A fitted model's guesses

crystal & space group & case & method & remark & result \\
\hline
CaCd2Se3 & Imm2 & - & ML-DFT (r2SCAN) & - & high-frequency relative permittivity 5.13 \\
V$_{5}$Sc$_{2}$Zr$_{3}$Ge$_{10}$ & P4/mmm & - & ML-DFT (r2SCAN) & - & bulk modulus B 128 GPa \\
LaAlO$_{3}$/Sr$_{0.5}$Pb$_{0.5}$TiO$_{3}$ on a (001) LaAlO$_{3}$ substrate & - & - & an ML model of a dielectric-dependent hybrid+SOC & this method failed a lab check & valence band lineup (LaAlO$_{3}$ measured from Sr$_{0.5}$Pb$_{0.5}$TiO$_{3}$) -1.38 eV \\
LiHoS2 & R-3m & (02-21) surface & ML-r2SCAN+rVV10 & 4f levels left out & ionization potential 5.58 eV \\
C$_{16}$H$_{10}$F$_{4}$Br$_{2}$N$_{6}$O$_{2}$ & P$\bar{1}$ & - & ML-r2SCAN+rVV10 & - & average electron effective mass 5.8 m_0 \\
BaF$_{2}$ & Pnma & substitutional La on the Ba site ($\mathrm{La_{Ba}}$) & ML-DD-RSH-CAM & further charges may be stable & donor level (+1/0) above E$_{v}$ 8.97 eV \\
MgAg$_{2}$Br$_{4}$ & Cmmm & (201) surface & ML-DFT (r2SCAN) & - & ionization potential 6.29 eV \\
monolayer PtTe$_{2}$/Td-WTe$_{2}$ interface & - & - & ML-r2SCAN+rVV10 with HSE06 band edges & this method failed a lab check & electron injection barrier 0.82 eV \\
amorphous S61Ag10Se29 & - & - & ML-r2SCAN with HSE06's shift & a learned potential made the glass; this method failed a lab check & estimated Tauc optical gap 1.27 eV \\
MoAgKO$_{4}$ & Pnma & - & ML-DFT (r2SCAN) & - & static k value 8.9 \\
F$\bar{4}$3m GaSb (100)/P6/mmm HfB$_{2}$ (0001) interface & - & - & ML-r2SCAN+rVV10 & this method failed a lab check & work of interfacial separation 3.13 J m⁻² \\
CrCo5 & Pmmn & (001) surface & ML-DFT (r2SCAN) & - & surface energy σ 2.36 J m⁻² \\